This document contains no calculations or measurements, only machine-learned estimates of what each named method would give. Some random noise has been added.

The impurity-modified work of separation obtained with ML-estimated r2SCAN for Ni(001) bonded to fluorite-type SrF2(111) with 1.3e15 Cl atoms per square centimetre in between (remark: not checked against measurements) is 0.1 J/m².
Our ML-estimated r2SCAN estimate of the work of separation for Ag(001) bonded to Ti-ended 211 MAX-type Ti2SC(0001) with 10.7 N atoms per square nanometre in between (remark: not checked against measurements) is 1.1 J/m².
The table lists the ML-estimated r2SCAN relaxed interfacial work of separation for the Pb(001)-on-NiSi(111) (MnP structure) interface carrying 1.22 ML of O (remark: not checked against measurements) as about 0.3 J/m2.
Method: ML-estimated HSE06; property: binding energy (separated minus paired, all defects neutral); structure: the first-neighbour pair formed by the C-on-Mo substitution and an added Ni atom on top of the layer in monolayer MoTe2; value: 2.4 eV.
The segregation energy (final minus initial energy as the dopant leaves the semiconductor interior for the best interface site) obtained with ML-estimated r2SCAN for the C_i defect located at the Ge(001)/Yb3Si5 boundary (remark: an idealized interface) is -1.5 eV.
